Machine-learning estimates (not first-principles results)

With ML-r²SCAN, we obtain for Ca₂HfZn₂Ir₂Au₅ (P3̄m1) a ρ(300 K) of 27.3 μΩ·cm.

Calculations on Tb₄In₂O₉ (011) (P2₁/c) with ML-r²SCAN (remark: 4f levels left out) yield an IP of 5.46 eV.

With ML-r2SCAN+rVV10 with HSE06 band edges, we obtain for Nb(110) on Ca-ended CaZrO3(010) (orthorhombic perovskite structure) a Schottky barrier height for electrons of 1.01 eV.

Calculations on As_Ge in Ca₂Ge₃O₈ (C2/m) with ML-r2SCAN with HSE06 band edges (remark: further charges may be stable) yield a (0/+1) charge transition level above the VBM of 4.02 eV.

With ML-r²SCAN, we obtain for the (10-10) surface of LaY2In3O9 (P63cm) a surface formation energy of 1.07 J/m^2.

Calculations on ML SnS on a RuO₂(110) electrode with ML-r2SCAN+rVV10 yield an ideal work of separation (unrelaxed) of 1.90 J/m^2.

With ML-r2SCAN+rVV10 with HSE06 band edges, we obtain for an orthorhombic Pt₂Ge₃(100)/orthorhombic InGaN₂(010) [wurtzite (10-10)] stack (remark: this method failed a lab check) a Schottky barrier height for electrons of 0.09 eV.

Calculations on amorphous Si63Sc31Ta6 oxynitride with 7% N with ML-HSE (remark: a learned potential made the glass) yield a predicted electronic band gap taking tail states into account of 4.82 eV.